Values estimated by a neural network for real and hypothetical materials (not calculations):

With an ML model of a dielectric-dependent hybrid with spin–orbit coupling, we obtain for the β-Al₀.₅In₀.₂₅Ga₁.₂₅O₃/β-Ga₁.₂₅Al₀.₇₅O₃ interface, (001) orientation, at the in-plane lattice constant of β-AlGaO₃ (remark: this method failed a lab check) a valence-band edge of the first layer above that of the second layer of 0.18 eV. Calculations on In₄Sn₃Zr₂C₆N₂HF in R3m with ML-r2SCAN yield a G-modulus of 57 GPa. With ML-HSE06, we obtain for HfGeAsPO₈ in C2/m an estimated VBM–CBM gap of 5.54 eV. Calculations on Ni₂Ga₃Lu₂LiO₁₀ in C2/m with ML-r2SCAN yield a K_0 of 154 GPa. With ML-r²SCAN+rVV10 with HSE06 band edges, we obtain for I4₁/a SrWO₄(001) on a Pca2₁ HfO₂(100) substrate a valence-band edge of the film above that of the substrate of -0.51 eV. With ML-RPBE, we obtain for the (1 1 0) facet of GaTiNi₂ in Fm-3m a ΔE_C (RPBE) of 1.36 eV. Calculations on MoP on 6H-SiC(0001) with ML-r²SCAN with HSE06 band edges (remark: this method failed a lab check) yield a Schottky barrier Φ_n of 0.63 eV. Calculations on Sc₄Zr₃Lu₂N₆ in Immm with ML-r²SCAN+rVV10 yield a plasma energy ħω_p of 3.15 eV.